Calculated results with some random noise added

| Compound | Symmetry | System | Method | Result |
|---|---|---|---|---|
| GaAs | F-43m | Sb atom at an interstitial site [+1], zinc-blende | approximate HSE06 | migration energy (in all three dimensions) 0.73 eV |
| diamond cubic Si | Fd-3m | carbon substituting for silicon next to an O_i interstitial | approximate HSE06 | complex binding energy with E_F at the conduction band's bottom 0.48 eV |
| GaN | P63mc | vacancy-mediated P_N (V_N partner) with charge +1, wurtzite | approximate HSE06 | diffusion barrier (in all three dimensions) 4.6 eV |
| polar orthorhombic HfO2 | - | La on Hf's site next to Sr on Hf's site | approximate HSE06 | binding energy of the pair in charge state -3 -0.58 eV |